{"formula": "hexagonal GeW2AsSe4", "sg": "P-6", "xc": "ML-r2SCAN meta-GGA", "estimated band gap [eV]": 0.80}
{"formula": "trigonal Mn4ZnIn4Sb7", "sg": "P-3m1", "xc": "ML-r2SCAN meta-GGA", "estimated band gap [eV]": 0.00}
{"formula": "orthorhombic Ba3Pd13", "sg": "Cmmm", "xc": "ML-r2SCAN meta-GGA", "estimated band gap [eV]": 0.00}
{"formula": "tetragonal ordered Zr0.5Ti0.5N", "sg": "I41/amd", "xc": "ML-r2SCAN meta-GGA", "estimated band gap [eV]": 0.00}
{"formula": "Li2Te2H10C4S5", "sg": "C2/c", "xc": "ML-r²SCAN+rVV10", "estimated band gap [eV]": 1.85}
{"formula": "rhombohedral Ba4ZnIn2Si2Sb2P", "sg": "R-3m", "xc": "ML-r2SCAN meta-GGA", "estimated band gap [eV]": 0.00}
{"formula": "tetragonal LaNi2B2", "sg": "I4/mmm", "xc": "ML-r2SCAN meta-GGA", "estimated band gap [eV]": 0.00}
{"formula": "monoclinic Ge4AsP2Rh2O18", "sg": "Cc", "xc": "ML-r²SCAN+U", "estimated band gap [eV]": 0.36}
{"formula": "hexagonal Na3Ca3ScP4", "sg": "P63mc", "xc": "ML-r2SCAN meta-GGA", "estimated band gap [eV]": 1.68}
{"formula": "trigonal Ba2NdN2", "sg": "P-3m1", "xc": "ML-r²SCAN+rVV10", "remark": "4f levels left out", "estimated band gap [eV]": 0.00}
{"formula": "Mg3Cr2PdZnAl2", "sg": "Amm2", "xc": "ML-r2SCAN meta-GGA", "estimated band gap [eV]": 0.00}
{"formula": "triclinic ordered KMg0.5Hg0.5Br3", "sg": "P1", "xc": "ML-r²SCAN+rVV10", "estimated band gap [eV]": 2.56}